MgNi2Pt5 (space group I4/mmm)
functional: ML-r2SCAN meta-GGA
reflectance (550 nm): 67.2 %

PdCuP₆ (space group Cccm)
functional: ML-r2SCAN meta-GGA
reflectance (550 nm): 43.9 %

Hf₂Zr₂In₅Fe₂ (space group P2/m)
functional: ML-r2SCAN meta-GGA
reflectance (550 nm): 52.8 %

Sm2Rh3IrGa4 (space group P-4m2)
functional: ML-r2SCAN meta-GGA
reflectance (550 nm): 54.6 %

Ba₅Sr₃In₃O₃ (space group C2/c)
functional: ML-r2SCAN meta-GGA
reflectance (550 nm): 39.1 %

Ti₆Si (space group I4/mmm)
functional: ML-r2SCAN meta-GGA
reflectance (550 nm): 53.6 %

BaSn₃Ge (space group I4mm)
functional: ML-r2SCAN meta-GGA
reflectance (550 nm): 61.1 %

Zn₂Au₈In (space group C2/m)
functional: ML-r2SCAN meta-GGA
reflectance (550 nm): 71.0 %

Ti7BeB8C2 (space group P-3m1)
functional: ML-r2SCAN meta-GGA
reflectance (550 nm): 50.1 %

ScNi₅Ga (space group P4/mmm)
functional: ML-r2SCAN meta-GGA
reflectance (550 nm): 61.1 %

NiBe13 (space group Fm-3c)
functional: ML-r2SCAN meta-GGA
reflectance (550 nm): 50.7 %

Ga₅Cr (space group Cmmm)
functional: ML-r2SCAN meta-GGA
reflectance (550 nm): 66.8 %

ThRu₂ (space group P6₃/mmc)
functional: ML-r2SCAN meta-GGA
reflectance (550 nm): 61.9 %

YPt2As (space group Cmcm)
functional: ML-r2SCAN meta-GGA
reflectance (550 nm): 45.4 %

Ta4Na3O12 (space group Im-3)
functional: ML-r2SCAN meta-GGA
reflectance (550 nm): 9.8 %

AgMg₃O₄ (space group Pm-3m)
functional: ML-r2SCAN meta-GGA
reflectance (550 nm): 7.3 %

LaSc₈Si₆Ni₂Pt₁₄ (space group R3)
functional: ML-r2SCAN meta-GGA
reflectance (550 nm): 49.8 %

Sc₅Ta₃CrN₉ (space group R-3m)
functional: ML-r2SCAN meta-GGA
reflectance (550 nm): 51.7 %

ScPd₉Al₂ (space group P4/mmm)
functional: ML-r2SCAN meta-GGA
reflectance (550 nm): 62.0 %

La2Au3Sb4 (space group Fmmm)
functional: ML-r2SCAN meta-GGA
reflectance (550 nm): 57.0 %

MgCo₆Ga₂ (space group C2/m)
functional: ML-r2SCAN meta-GGA
reflectance (550 nm): 56.3 %

Sr₂AgSb (space group Amm2)
functional: ML-r2SCAN+rVV10
reflectance (550 nm): 39.4 %

ThMn₂Ga₂ (space group P1)
functional: ML-r2SCAN meta-GGA
reflectance (550 nm): 54.2 %

La₃In₄Fe₂P₂ (space group Immm)
functional: ML-r2SCAN meta-GGA
reflectance (550 nm): 49.6 %

Ta2WB2 (space group P4/mbm)
functional: ML-r2SCAN meta-GGA
reflectance (550 nm): 51.6 %

YHgZn₂ (space group Pnma)
functional: ML-r2SCAN meta-GGA
reflectance (550 nm): 56.1 %

Ca₂Rh₂Al₃Ga (space group Cm)
functional: ML-r2SCAN meta-GGA
reflectance (550 nm): 51.4 %

NiTe₇PRh₃ (space group C2/m)
functional: ML-r2SCAN+rVV10
reflectance (550 nm): 53.6 %

BaPd₁₀Al₂ (space group Fmmm)
functional: ML-r2SCAN meta-GGA
reflectance (550 nm): 54.7 %

SrMg₂Zn₄B₂ (space group Pbcm)
functional: ML-r2SCAN meta-GGA
reflectance (550 nm): 60.7 %

Ba₄RhAgZn₂ (space group P-6m2)
functional: ML-r2SCAN+rVV10
reflectance (550 nm): 53.0 %

ZnLaIr2 (space group P4/mmm)
functional: ML-r2SCAN meta-GGA
reflectance (550 nm): 55.8 %